ML estimates for materials that may not exist

When monoclinic Pd2Bi4AlCa2LiO14 (#8) is calculated with ML-r2SCAN meta-GGA, the m_h is 3.00 m₀. When orthorhombic InCuSiSe4 (#47) is calculated with ML-r2SCAN meta-GGA, the ε(0) is 10.4. We ran ML-r2SCAN+rVV10 on orthorhombic Ni3TeSe(0 1 3) (#70) and found that its E_surf is 0.58 J m⁻². We ran ML-r2SCAN meta-GGA on a-Si0.65Sc0.35O1.515N0.207 (remark: a learned potential made the glass) and found that its energy of formation is -2.91 eV atom⁻¹. When the (11-20) surface of Sn3MnTe4 (P3m1) is calculated with ML-r2SCAN meta-GGA, the ionization potential is 4.70 eV. We ran ML-r2SCAN+rVV10 with HSE06 band edges on the Sn(101)–PtSe2 monolayer interface (remark: this method failed a lab check) and found that its n-SBH is 0.73 eV. We ran ML-r2SCAN meta-GGA on rhombohedral Zn2Fe4TiSc (#166) and found that its formation enthalpy is -0.03 eV atom⁻¹. When KCa2Nb3O10 (I212121) is calculated with ML-r2SCAN meta-GGA (remark: without LO-TO splitting), the highest phonon wavenumber at q = 0 (without LO–TO splitting) is 888 cm⁻¹. When Cd(0001) on Sr-ended SrZrO3(010) (orthorhombic perovskite structure) is calculated with ML-r2SCAN+rVV10 (remark: this method failed a lab check), the work of separation is 0.66 J m⁻². We ran ML-r2SCAN+rVV10 on Ga3HgGe2Bi2P4 (P-1) and found that its formation enthalpy is -0.12 eV atom⁻¹. We ran ML-r2SCAN with HSE06's shift on a-Sb29Ge21Te50 (remark: a learned potential made the glass; this method failed a lab check) and found that its predicted Tauc bandgap E_g is 0.48 eV. We ran ML-r2SCAN with HSE06 band edges on the RhTe/3C-SiC(110) metal-semiconductor junction (remark: this method failed a lab check) and found that its n-SBH is 0.59 eV. We ran ML-r2SCAN meta-GGA on Ca6RhAu5 (Cmmm) and found that its formation enthalpy is -0.73 eV atom⁻¹. We ran ML-r2SCAN+rVV10 on cubic HfB12(100) on a tetragonal W5Si3(110) substrate (remark: this method failed a lab check) and found that its work of separation is 4.35 J m⁻². We ran ML-r2SCAN+rVV10 on the (11-21) surface plane of hexagonal hafnium metal (Hf) (#194) and found that its work function Φ is 3.61 eV. When hexagonal RbCsAs(0001) (#194) is calculated with ML-r2SCAN+rVV10, the work function Φ is 1.58 eV. When tetragonal FePd(001) on a trigonal GeO2(10-11) substrate is calculated with ML-r2SCAN+rVV10 (remark: this method failed a lab check), the work of separation is 2.64 J m⁻². We ran ML-HSE06 hybrid DFT on triclinic C14H8N6O2 (#2) and found that its predicted energy gap is 3.16 eV. When rhombohedral Ga2RhMgSc4 (#160) is calculated with ML-r2SCAN meta-GGA, the predicted energy gap is 0.00 eV. We ran ML-r2SCAN meta-GGA on Cs3Ti4Te2O18 (R-3m) and found that its formation enthalpy is -2.20 eV atom⁻¹. When monolayer WS2 on Cd(10-10) is calculated with ML-r2SCAN+rVV10, the unrelaxed work of separation W_sep is 0.40 J m⁻². When amorphous 69.7TiO2-12.4Y2O3-18MgO (mol%) is calculated with ML-r2SCAN+rVV10 (remark: a learned potential made the glass), the formation energy E_f is -3.43 eV atom⁻¹. When rhombohedral Sc3NaS4 (#166) is calculated with ML-GGA-PBEsol, the bulk elastic modulus is 73 GPa. When a-As22Ge27Te51 is calculated with ML-r2SCAN+rVV10 (remark: a learned potential made the glass), the volumetric mass density is 5.29 g cm⁻³. We ran ML-r2SCAN+rVV10 on cubic Co2FeAl(111) on a cubic AgI(110) substrate (remark: this method failed a lab check) and found that its work of separation is 1.54 J m⁻². We ran ML-HSE06 with spin–orbit coupling on the AlAsSb (37.5% Sb)–In0.375Ga0.625As0.3125P0.6875 heterointerface grown on GaAs(001) (remark: this method failed a lab check) and found that its CBO (second layer relative to the first layer) is 0.00 eV. When a Sb atom occupying a Sn lattice site (SbSn) in hexagonal SnCuEr3S7 (#173) (at the defect's most favorable μ limit) is calculated with ML-r2SCAN with HSE06 band edges (remark: further charges may be stable), the energy of defect formation with the Fermi level at the gap centre is 0.98 eV. When trigonal Ga2Mg2Se5 (#164) is calculated with ML-r2SCAN and r2SCAN+rVV10, the electronic dielectric constant is 6.24. When amorphous Al15Ga4Se48Te33 is calculated with ML-r2SCAN+D3 (remark: a learned potential made the glass), the energy of formation is -0.26 eV atom⁻¹. We ran ML-r2SCAN meta-GGA on a dilute Cu solute in Re (Im-3m) and found that its solution enthalpy referenced to the pure solute element is 0.72 eV. When the Y0.5Bi0.5ScO3–KTaO3 heterointerface grown on KTaO3(001) is calculated with an ML model of a dielectric-dependent hybrid with spin–orbit coupling (remark: this method failed a lab check), the VBO (first layer relative to the second layer) is 0.94 eV. We ran ML-HSE06 hybrid DFT on triclinic Mn5BaK3F15(1 1 0) (#2) (from the bulk band edges) and found that its ionization potential is 5.55 eV.